Estimates for ideal, clean interfaces

Crystal; Functional; Work of separation [J/m2]
orthorhombic scandium monogermanide (111)/tetragonal BaNb4O6(100); ML-predicted r²SCAN+rVV10; 2.54